Approximate values: calculated results with some random noise added.

The short answer is that the approximate PBE0 binding energy (positive if they attract) (Sr_Hf(0) + Y_Zr(-1) → Sr_Hf–Y_Zr(-1)) for the Sr_Hf–Y_Zr pair in ordered Hf0.5Zr0.5O2 (Pc, No. 7, ordered arrangement of the alloy atoms) is about -0.26 eV.
Note on C on O's site next to La on Hf's site in HfZrO4 (Pc, an ordered alloy): binding energy (positive if they attract) (between neutral defects) with approximate HSE06 is 3.1 eV.
The short answer is that the approximate r²SCAN segregation energy (from the interior of In0.25Ga0.75As) for Be_Ga or Be_In at the In0.25Ga0.75As/GaAs(001) interface (0.78×10¹⁴ cm⁻²) is about 0.0 eV.
What does approximate r²SCAN give for the segregation energy (from the interior of Si) of sulfur substituted for germanium or silicon at the interface of Ge grown on Si(110) (0.8×10¹⁴ cm⁻²)? -0.10 eV.
We consider the interface of Al0.25Ga0.75As on GaAs(001), for which the approximate HSE06 valence band offset (Al0.25Ga0.75As less GaAs) is about -0.04 eV.
In approximate r²SCAN, the segregation energy (from the interior of Si) associated with Li as an interstitial at the interface of Si0.5Ge0.5 on Si(001) (0.84×10¹⁴ per cm²) (remark: the alloy is an ordered stand-in) is -0.06 eV.
Here the valence offset (film less substrate) for SrBi2Ta2O9(110) deposited on InGaO3(0001) is given by approximate r2SCAN+rVV10 with HSE06 band edges as 0.64 eV.
